- SnAg2Te2Se [Cmc21, no. 36], point defect Br_Se, optimal growth conditions for forming the defect: ML-r2SCAN+rVV10 with HSE06 band edges (remark: further charges may be stable) formation energy (EF = Eg/2) 0.87 eV
- MgAl4 [I4/m, no. 87]: ML-r2SCAN bulk modulus 77 GPa
- CoBiYS5 [Pmn21, no. 31], (010) slab: ML-r2SCAN+rVV10 specific surface energy 0.45 J/m²
- YTaAs2O12Te [Cc, no. 9]: ML-r2SCAN shear modulus 31.8 GPa
- Na5Sm4Si4O16F [I-4]: ML-r2SCAN shear modulus 48.9 GPa
- a-Mg0.5Si0.5O0.86N0.42: ML-r2SCAN+rVV10 (remark: a learned potential made the glass) density 2.87 g cm⁻³
- Bi3Fe8SmCl4O16 [P-1, no. 2]: ML-HSE06 ion-clamped dielectric constant 4.65
- HfSi(210) [Pnma] contact on NbON(100) [P21/c]: ML-r2SCAN+rVV10 with HSE06 band edges (remark: this method failed a lab check) n-type barrier height 0.33 eV
- NiMo2O7 [C2], (100) surface, from the bulk band edges: ML-r2SCAN+U ionisation energy 8.68 eV
- Na(110) on C(110) (diamond structure): ML-r2SCAN+rVV10 with HSE06 band edges n-type barrier height 3.79 eV
- Zr3GeO8 [P-4m2]: ML-r2SCAN predicted bandgap energy 4.57 eV
- SnS2(0001) [P-3m1]/Ti2O(0001) [P-3m1] stack: ML-r2SCAN+rVV10 (remark: this method failed a lab check) interfacial work of separation 4.16 J/m²
- Cu(111) [Fm-3m]/Ga2AsP(001) [P-4m2] [zincblende (100)] stack: ML-r2SCAN+rVV10 (remark: this method failed a lab check) interfacial work of separation 1.75 J/m²
- W2YNaO8 [I-4, no. 82]: ML-r2SCAN mh* 3.5 mₑ
- Ru3Ta deposited on a-SiO2: ML-r2SCAN (remark: a learned potential made the glass) rigid work of separation 1.16 J/m²
- Y10As3Bi3 [P-62m, no. 189]: ML-r2SCAN predicted bandgap energy 0.00 eV